ML estimates for known or invented materials:

At the ML-DFT-r2SCAN level, Si–N–H glass (56 at.% Si, 32 at.% N and 12 at.% H, mass density 2.251 g cm⁻³) (remark: a learned potential made the glass) shows a total dielectric constant (electronic + ionic) of 10.
At the ML-DFT-r2SCAN level, B0.65Bi0.35O1.5 glass (remark: a learned potential made the glass) shows a total dielectric constant (electronic + ionic) of 12.
According to ML-DFT-r2SCAN, Ga0.36Sn0.33Mg0.31O1.51 glass (remark: a learned potential made the glass) has a total dielectric constant (electronic + ionic) of 13.
At the ML-DFT-r2SCAN level, amorphous P78B22 oxynitride with 27% N (remark: a learned potential made the glass) shows a total dielectric constant (electronic + ionic) of 5.1.